ML estimates for possibly hypothetical materials:

ML-HSE06 predicts that Sc4Bi2TeO12 in C2 has a predicted E_g of 4.01 eV.
ML-r2SCAN gives SrLi3Ca2Nb3O12 in Fddd, #70 a formation enthalpy of -2.97 eV atom⁻¹.
ML-r2SCAN predicts that IrRh7 in P6_3mc, #186 has a bulk resistivity at room temperature of 8.3 μΩ cm.
ML-r2SCAN with HSE06's shift predicts that a-Hf29.6Zr5Si3.8O30.8N30.8 (remark: a learned potential made the glass; this method failed a lab check) has a predicted E_g (Tauc) of 3.27 eV.
ML-HSE06 predicts that CaZn4S5 in P3m1, #156 has a predicted E_g of 2.86 eV.
ML-HSE06 predicts that amorphous silicon-antimony-selenium-sulfur (18 at.% Si, 15 at.% Sb, 41 at.% Se and 26 at.% S) (remark: a learned potential made the glass) has a predicted band gap E_g excluding band-tail states of 2.64 eV.
ML-r2SCAN, quasi-harmonic to first order gives PmScO3 in Pnma a r²SCAN orientation-averaged coefficient of linear thermal expansion at 300 K of 7.4 ppm/°C.
ML-r2SCAN+rVV10 gives amorphous Cu51Al49 oxynitride with 30% N (remark: a learned potential made the glass) a density of 4.17 g/cm^3.